Estimates, from a fitted model

# ML-estimated band gap E_g [eV]; ML-estimated highest phonon frequency ω_max [cm⁻¹]; ML-estimated formation enthalpy [eV/atom]; ML-estimated Debye temperature [kelvin]
Cd2Ti0.85Te0.15O4 = 3.3 748 -2.05 360
As4Na3Te3 = 1.3 251 -0.47 180
La0.85Gd0.15H3 = 2.0 1546 -0.61 390
In2Sb2H16Hf0.3C3.7Se7N2 (C2/c) = 2.2 2481 -0.24 180
Gd2SSe2 = 2.0 266 -2.23 240
Si0.81Sn0.19O2 = 6.1 1170 -2.88 550
Bi1.75In0.25Te3 = 0.23 142 -0.20 150
YbZnSn2P3.85Se0.15 = 1.0 356 -0.50 270
iron germanium sulfide (Fe2GeS4) = 1.0 421 -0.52 340
MgNi2Se3 = 0.56 282 -0.65 260
BaGe2.4Si1.6O9 = 5.6 1045 -2.62 490
La0.98Nd0.02ScO3 = 5.8 672 -3.91 520
Cu2.05Mn0.98Sn0.99Se3.88S0.12 = 1.2 275 -0.46 220
GeHgS4Sr = 3.0 422 -0.99 220
Ti3Ni3Sb4 (I-43d) = 0.09 311 -0.59 360
MnV0.85I0.15CuO4 = 1.8 845 -1.86 390
Y2YbTi2ClO8 = 3.1 798 -3.58 480
InP0.88Sb0.12 = 1.1 324 -0.31 280
WO0.97Se1.03 = 1.4 586 -1.24 260
BaNaSbS2.75Se0.25 = 2.2 348 -1.31 210
GeSe2Sr2Te2 = 1.3 271 -1.30 190
BeS4Sc2 = 2.5 524 -1.90 420
Co3S5Ti = 0.30 395 -0.84 400
CsCuSe = 2.0 217 -0.83 160
PbFCl-type BrCeO = 3.1 406 -3.29 250
Ru0.06Sb0.94O2 = 2.5 818 -1.54 390
SbTe3Zn = 0.77 200 -0.24 170
Al0.72Ga0.28S = 2.9 496 -1.20 290
Zn0.95Cu0.05SO4 = 4.0 1263 -1.67 450
AgFe5O8 = 1.9 710 -1.53 480
CoIn0.8Al3.2B2O10 = 3.8 1126 -2.79 750
Zr0.8Hf0.2TiO4 = 3.5 801 -3.50 560